Co5Ga6 (Immm), (001) surface by ML-r2SCAN meta-GGA → specific surface energy 1.50 J m⁻²
LaAl4 (I4/mmm) by ML-r2SCAN meta-GGA → room-temperature resistivity 24.2 μΩ·cm
Ta₄AlTe₂S₆ (C222₁, No. 20) by ML-DFT (PBEsol) → estimated bandgap energy 0.00 eV
Ca₂PdIn₃ (Pmm2, No. 25) by ML-r2SCAN meta-GGA → E_form -0.62 eV per atom